Neural-network predictions (not calculations)

BaWO$_4$ (101) covered by ScPd$_3$ (110) by ML-r2SCAN+rVV10 with HSE06 band edges (remark: this method failed a lab check) -> electron barrier 1.21 eV
P6/mmm SrPd5(10-10) on Fm-3m K2Te(110), fit 2 by ML-r2SCAN+rVV10 with HSE06 band edges (remark: this method failed a lab check) -> electron barrier 1.10 eV
I4/mmm TiAl3(101) on Fd-3m ZnRh2O4(111) by ML-r2SCAN+rVV10 with HSE06 band edges (remark: this method failed a lab check) -> electron barrier 0.75 eV
BAs (110) covered by NdMg$_2$ (111) by ML-r2SCAN+rVV10 with HSE06 band edges (remark: this method failed a lab check; 4f levels left out) -> electron barrier 1.31 eV